Machine-learning estimates, not calculations

* monoclinic HfO2 (space group P21/c), P on the O sublattice as a nearest neighbour of one Cd atom in place of a host Hf atom: ML-predicted HSE06 equilibrium binding energy at the conduction band's bottom -0.06 eV
* Si (elemental silicon), complex of a Cr interstitial and a vanadium interstitial: estimated HSE06 hybrid DFT E_bind (energy cost of separating the pair) for Cr(i)^{•} + vanadium(i)^{•} -> (Cr(i)-vanadium(i))^{••} 0.33 eV
* beta-Ga2O3 (space group C2/m), 1NN complex of S at a site normally held by O with a single Na atom replacing Ga: ML-predicted HSE06 (remark: shallow levels aren't counted) transition level above valence band (0/-2) 2.49 eV
* SnO2 (space group P42/mnm), vacancy-assisted Ge on Sn sites (with V_Sn) in the -4 charge state, rutile: estimated HSE06 rate-limiting migration barrier 2.32 eV
* ZnO, interstitial Re atom carrying total charge +2, wurtzite: surrogate r2SCAN migration barrier 1.18 eV
* bixbyite In2O3 (space group Ia-3), S_O-Cl_i complex: estimated HSE06 binding energy when E_F lies at mid-gap -0.24 eV
* 2H-WSe2, interstitial W and a single Ta atom replacing W side by side: surrogate HSE06 (remark: shallow levels aren't counted) thermodynamic charge transition level (+1/0) from the valence band 1.3 eV
* zinc-blende GaP, nearest-neighbor pair of substitutional Se on the P sublattice and substitutional Be on the Ga sublattice: ML-HSE06 binding energy with pair and constituents neutral 2.85 eV
* anatase TiO2, Ba on Ti's site next to N on O's site: estimated HSE06 (remark: shallow levels aren't counted) transition level above valence band (+5/+3) 1.67 eV
* zinc-blende SiGe (space group F-43m), single C atom replacing Si in the first coordination shell of Be occupying one Si site, an ordered alloy: ML-predicted HSE06 defect-pair binding energy for Be_Si(-2) + C_Si(0) → Be_Si–C_Si(-2) -0.03 eV
* α-Al2O3, first-neighbour pair formed by Se occupying one O site and an empty Al lattice site: estimated HSE06 binding energy (positive if they attract) (Se_O(0) + v_Al(-2) → Se_O–v_Al(-2)) 2.85 eV
* zircon (ZrSiO4), Al_Si-Sr_Zr pair: surrogate HSE06 binding energy, neutral complex from neutral partners 0.46 eV